Neural-network predictions for materials that may not exist (not simulated directly):

At the ML-r2SCAN+rVV10 level, amorphous Cu85Co10Si5 oxide (remark: a learned potential made the glass) shows a ρ of 5.5 g cm⁻³.
According to ML-DFT (r2SCAN), TbZnSi2 (I4/m) (remark: 4f levels left out) has a predicted E_gap of 0.0 eV.
According to ML-GW (G₀W₀@r2SCAN), PtGeO4 (C2/m) has a predicted E_gap of 3.9 eV.
According to ML-r2SCAN+rVV10, a LiF(100) (Fm-3m)/BP(111)A (F-43m) stack, fit 2 (remark: this method failed a lab check) has a W_sep of 0.3 J/m².